Machine-learning estimates for known or invented materials

With ML-r2SCAN, we obtain for Zn2Ba2As2O (#12) an enthalpy of formation of -1.41 eV atom⁻¹.

Calculations on Li3Sb(100) grown on LaVO4(010) with ML-r²SCAN+rVV10 with HSE06 band edges yield a valence-band edge of the film above that of the substrate of 4.68 eV.

With ML-r2SCAN, we obtain for AlNi9Lu2 (#65) an unscreened plasma frequency of 3.49 eV.

With ML-r2SCAN, we obtain for LaNaS2 (#166) (evaluated at temperature T = 300 K) a κ_L (isotopically pure) of 2.78 W/m-K.

With ML-r2SCAN, we obtain for AuPt (#119) an enthalpy of formation of 0.07 eV atom⁻¹.

With ML-r2SCAN, we obtain for Ta2O5–SiO2–TiO2 glass (58.7 mol% Ta2O5, 31.7 mol% SiO2, 9.5 mol% TiO2) (remark: a learned potential made the glass) an estimated E_g including tail states of 3.59 eV.

Calculations on SiH15C9 (#191) with ML-r2SCAN (remark: without LO-TO splitting) yield a highest-frequency Γ mode without LO–TO splitting of 3164 cm^-1.

With ML-r²SCAN+U, we obtain for MoVZn2RbO8 (#14) an effective mass of electrons of 13.3 m0.